At the ML-r²SCAN level, a (102)-oriented surface of LiCaGaN₂ in P2₁/c (from the bulk band edges) shows an ionization energy of 3.45 eV. At the ML-HSE level, a (311̄)-oriented surface of KMo₂O₂Cl₇ in C2/c (from the bulk band edges) shows an ionization energy of 7.77 eV. According to ML-HSE, a (110)-oriented surface of Zn₂TeO in I4̄2d (from the bulk band edges) has an ionization energy of 5.68 eV. According to ML-HSE, a (110)-oriented surface of SnTe₂ (tin ditelluride) in I4₁/acd (from the bulk band edges) has an ionization energy of 5.37 eV. At the ML-r2SCAN+U level, a (11̄0)-oriented surface of Ni₂FeV₃(PO₄)₆ in P1 (from the bulk band edges) shows an ionization energy of 6.36 eV. According to ML-r²SCAN, a (103)-oriented surface of Sn₅O₂(AsO₄)₂ in I4/mmm (from the bulk band edges) has an ionization energy of 5.42 eV. According to ML-HSE, a (100)-oriented surface of Cs₂MoO₂S₂ in C2/c (from the bulk band edges) has an ionization energy of 5.22 eV. At the ML-r²SCAN level, a (213̄0)-oriented surface of Nd₃CuGeS₇ in P6₃ (from the bulk band edges) (remark: 4f levels left out) shows an ionization energy of 4.81 eV. At the ML-r²SCAN level, a (310)-oriented surface of RaCdO₂ in I4/mcm (from the bulk band edges) shows an ionization energy of 3.93 eV. According to ML-HSE, a (001)-oriented surface of SnGe₂Pb₃F₁₂ in P1 (from the bulk band edges) has an ionization energy of 6.81 eV. According to ML-HSE, the (10-17) surface of Sr2PdPuO6 in R-3 (from the bulk band edges) has an ionization energy of 5.70 eV. According to ML-HSE, the (02-21) surface of Cs3Ag2F9 in P-3m1 (from the bulk band edges) has an ionization energy of 8.79 eV. At the ML-r²SCAN level, a (101)-oriented surface of GeO₂ (germanium dioxide) in P4₁2₁2 (from the bulk band edges) shows an ionization energy of 8.91 eV. According to ML-r²SCAN, the (10-1) surface of C10H13NO4 in P-1 (from the bulk band edges) has an ionization energy of 5.55 eV. At the ML-r2SCAN+rVV10 level, a (110)-oriented surface of Ga₂SnTe in I4̄2d (from the bulk band edges) shows an ionization energy of 4.63 eV. According to ML-r2SCAN+rVV10, the (101) surface of AuAlSe2 in P42/m (from the bulk band edges) has an ionization energy of 6.10 eV. At the ML-HSE level, a (210)-oriented surface of Ba₃NpNi₃I₂O₁₈ in I4̄ (from the bulk band edges) shows an ionization energy of 6.78 eV. At the ML-HSE level, a (100)-oriented surface of Rb₁₁Ca₉Al₃Zn₅As₄P₁₂ in Fdd2 (from the bulk band edges) shows an ionization energy of 2.89 eV. According to ML-HSE, the (010) surface of BaGe6TeP8 in Imm2 (from the bulk band edges) has an ionization energy of 5.17 eV. At the ML-r²SCAN level, a (112)-oriented surface of PdSc₂O₄ in P4/ncc (from the bulk band edges) shows an ionization energy of 5.15 eV. At the ML-HSE level, a (010)-oriented surface of C₃₀H₃₈N₄O₆S₂ in P1̄ (from the bulk band edges) shows an ionization energy of 5.68 eV. At the ML-HSE level, a (010)-oriented surface of MnSnO₃ (manganese metastannate) in C2/c (from the bulk band edges) shows an ionization energy of 5.95 eV. According to ML-HSE, the (10-11) surface of MgZrN2 in P3m1 (from the bulk band edges) has an ionization energy of 4.40 eV. According to ML-HSE, a (001)-oriented surface of Y₂MnWO₆ in P2₁/c (from the bulk band edges) has an ionization energy of 3.40 eV.